Estimates only: a machine-learned model predicted what each named method would give, and no value below is a calculation or measurement. Some random noise has been added.

With exchange and correlation described by ML-estimated HSE06, the pair binding energy for the Re_Mo substitutional defect immediately neighbouring a vacant Mo site in monolayer MoSe2 (remark: all defects neutral) is about 1.3 eV.
For the neutral complex binding energy of one Bi atom in place of a host Ti atom adjacent to one Ga atom in place of a host Ti atom in TiO2 (I41/amd), ML-estimated HSE06 yields about 2.9 eV.
The short answer is that the ML-estimated r2SCAN relaxed separation energy per unit area for the In(101)/rock salt-type TiN(110) boundary decorated with P at a coverage of 0.62 ML (remark: not checked against measurements) is 1.0 J/m2.
Estimated relaxed separation work for Ta(110)/GaN(10-10) (wurtzite structure) with 12.2 atoms/nm² of Cl between film and substrate (remark: not checked against measurements) (ML-estimated r2SCAN): 0.2 J/m².
The ML-estimated r2SCAN result for the interfacial segregation energy of substitutional Al on the Ge site at the junction of Nb3Ge (A15) and Ge(110) (remark: an idealized interface) is about -0.7 eV.
Property: binding energy (energy released when two neutral defects form a neutral pair); system: the O_i defect immediately neighbouring the La_Ge substitutional defect in GeO2 (P42/mnm); ML-estimated HSE06 value: 1.07 eV.
Result for the first-neighbour pair formed by a single Al interstitial and Sc on the Si sublattice in Si (remark: all defects neutral), ML-estimated HSE06 level, pair binding energy: 2.5 eV.
Based on ML-estimated r2SCAN, the work of adhesion (energy per area to part the interface into relaxed surfaces, leaving the impurity where the energy is lower) for an overlayer of Fe(110) on Sn-ended 211 MAX-type Zr2SnC(0001) with N at an areal density of 13.8 nm^-2 at the buried interface (remark: not checked against measurements) is estimated at 0.21 J/m2.
The short answer is that the ML-estimated r2SCAN work of adhesion (energy per area to part the interface into relaxed surfaces, leaving the impurity where the energy is lower) for the Ir(111)/Pt-ended PtCoO2(0001) (delafossite structure) junction incorporating 10.4 O atoms per square nanometre (remark: not checked against measurements) is 2.3 J/m².
Checked the ML-estimated r2SCAN interface segregation energy (lowest-energy interface site minus semiconductor bulk site) for an extra Au atom between lattice sites at the interface between Cd (hcp) and Si(110) (remark: an idealized interface) and got -2.8 eV.
Density functional theory with ML-estimated HSE06 puts the binding energy (neutral pair relative to its separate neutral parts, positive if bound) for the Nb-on-Ge substitution and Cu at an interstitial site on neighbouring sites in SiGe (F-43m) at 0.93 eV.
The entry for silicon containing O at an interstitial site attached to the S3V cluster (remark: all defects neutral) records the ML-estimated HSE06 stepwise interstitial binding energy as 1.5 eV.
Entry for the Bi-on-C substitution adjacent to Ti occupying one Si site in 3C-SiC: ML-estimated HSE06 pairing energy (isolated neutral defects minus neutral pair, positive if bound) = about 1.28 eV.
With the ML-estimated r2SCAN+rVV10 functional, the relaxed adhesion energy (work per area to split the interface, minimized over which surface keeps the impurity) for Co(0001) bonded to molybdenum disilicide-type WSi2(001) with 9.7 atoms of H per square nanometre in between (remark: this method has passed no lab check, and failed one on pairs that react) works out to 2.7 J/m2.
